Estimates for ideal, clean interfaces

| Crystal | Theory | Remark | Result |
|---|---|---|---|
| TiAl (110) on top of SrBi2Ta2O9 (100) | ML-r²SCAN+rVV10 | this method failed a lab check: work of separation | work of separation (WoS) 3.4 J/m² |
| BeF2 (10-11) on top of BaMg2P2 (0001) | ML-r²SCAN+rVV10 | - | work of separation (WoS) 0.9 J/m² |
| Hf3Te2 (001) on top of NdAlO3 (10-14) | ML-r²SCAN+rVV10 | this method failed a lab check: work of separation | work of separation (WoS) 0.4 J/m² |
| V3Sn (100) on top of Cu3NbS4 (100) | ML-r²SCAN+rVV10 | this method failed a lab check: work of separation | work of separation (WoS) 1.8 J/m² |
| Nb(110) on NbN(110) (rock salt structure) | ML-r²SCAN+rVV10 | this method has passed no lab check, and failed one on pairs that react | interfacial cleavage energy 4.1 J/m² |
| Nb4N5 (100) on top of AlB2 (0001) | ML-r²SCAN+rVV10 | - | work of separation (WoS) 2.8 J/m² |
| Pt3Si (10-1) on top of Zr5Si3 (10-10) | ML-r²SCAN+rVV10 | - | work of separation (WoS) 4.9 J/m² |
| InGa3N4 (010) [wurtzite (11-20)] on top of NaN3 (01-12) | ML-r²SCAN+rVV10 | - | work of separation (WoS) 0.6 J/m² |
| Rb2P3 (111) on top of MgO (100) | ML-r²SCAN+rVV10 | - | work of separation (WoS) 0.4 J/m² |
| Rh (111)/Nb2C (01−12) | ML-r²SCAN+rVV10 | this method has passed no lab check, and failed one on pairs that react | interfacial cleavage energy 4.5 J/m² |
| VN (100) on top of Cu2ZnGeS4 (001) | ML-r²SCAN+rVV10 | this method failed a lab check: work of separation | work of separation (WoS) 0.8 J/m² |
| Lu (0001) on top of CaI2 (0001) | ML-r²SCAN+rVV10 | this method failed a lab check: work of separation | work of separation (WoS) 0.3 J/m² |
| WSi2 (101) on top of YPt3 (100) | ML-r²SCAN+rVV10 | - | work of separation (WoS) 4.5 J/m² |
| CoPt (101) on top of Cu2O (111) | ML-r²SCAN+rVV10 | this method failed a lab check: work of separation | work of separation (WoS) 2.1 J/m² |
| P63/mmc Lu(10-10) on R-3m NaYS2(0001) | ML-r²SCAN+rVV10 | this method failed a lab check: work of separation | work of separation (WoS) 0.8 J/m² |
| HoTl (110) on top of HfSi (110) | ML-r²SCAN+rVV10 | - | work of separation (WoS) 2.4 J/m² |
| YPt3 (111) on top of PtAl (111) | ML-r²SCAN+rVV10 | - | work of separation (WoS) 3.5 J/m² |
| HfB12 (110) on top of SrMg (110) | ML-r²SCAN+rVV10 | - | work of separation (WoS) 2.9 J/m² |
| NiSb2 (101) on top of LuIr2 (111) | ML-r²SCAN+rVV10 | - | work of separation (WoS) 2.5 J/m² |
| AlB2-type YSi2 (10-11) on top of K (100) | ML-r²SCAN+rVV10 | - | work of separation (WoS) 0.7 J/m² |
| Pm-3m NbIr3(111) on Pm-3m ScAl3(100) | ML-r²SCAN+rVV10 | - | work of separation (WoS) 4.7 J/m² |
| Pmc21 InGaN2(010) [wurtzite (10-10)] on I41/a SrMoO4(101) | ML-r²SCAN+rVV10 | - | work of separation (WoS) 0.8 J/m² |
| P63mc BeO(10-10) on R-3m RbHoS2(11-20) | ML-r²SCAN+rVV10 | - | work of separation (WoS) 0.6 J/m² |
| PtSe2 (0001) on top of Hf2N2S (0001) | ML-r²SCAN+rVV10 | this method failed a lab check: work of separation | work of separation (WoS) 0.8 J/m² |
| Fm-3m LaS(100) on I-43d Y2C3(100) | ML-r²SCAN+rVV10 | - | work of separation (WoS) 1.3 J/m² |
| TaB (010) on top of Pb2OClF (111) | ML-r²SCAN+rVV10 | this method failed a lab check: work of separation | work of separation (WoS) 2.3 J/m² |
| FePt (100) on top of Al (100) | ML-r²SCAN+rVV10 | - | work of separation (WoS) 4.3 J/m² |
| SiTe2 (0001) on top of RbTmO2 (10-11) | ML-r²SCAN+rVV10 | this method failed a lab check: work of separation | work of separation (WoS) 0.4 J/m² |
| Zr3Si (100) on top of YIr2 (100) | ML-r²SCAN+rVV10 | - | work of separation (WoS) 4.4 J/m² |
| P63/mmc Nb2GaC(0001) on Pm-3m SrHg(111) | ML-r²SCAN+rVV10 | - | work of separation (WoS) 2.4 J/m² |
| P-62m TaN(10-10) on Fd-3m YNi2(100) | ML-r²SCAN+rVV10 | - | work of separation (WoS) 4.4 J/m² |
| Pm-3m TbHg(110) on Fm-3m YH2(111) | ML-r²SCAN+rVV10 | - | work of separation (WoS) 1.6 J/m² |